Machine-learning estimates, not calculations

| Crystal | Space group | System | Theory | Rate-limiting migration barrier [eV] |
|---|---|---|---|---|
| GaN | P63mc | O_N bound to a nearest-neighbour N vacancy with charge +4, wurtzite | ML-predicted HSE06 | 2.32 |